| crystal | method | remark | result |
|---|---|---|---|
| a-Zn–Ga–Sn–In–O (34.6 at.% Zn, 4.1 at.% Ga, 4.1 at.% Sn, 3.2 at.% In and 53.9 at.% O) | ML-r2SCAN+rVV10 | a learned potential made the glass | modulus of elasticity in tension 100 GPa |
| PdSn on InAs(001) | ML-r2SCAN with HSE06 band edges | this method failed a lab check | φBn -0.3 eV |